These calculated values have been blurred a little, so none is exact

HfZrO4 (Pc), Zn interstitial, q = 0, ordered ferroelectric by approximate r2SCAN => migration barrier (along [1 0 0]) 2 eV
beta-Ga2O3 (C2/m), C on O's site next to Ti on Ga's site by approximate HSE06 => +1/-1 charge-state transition energy above the VBM 3.12 eV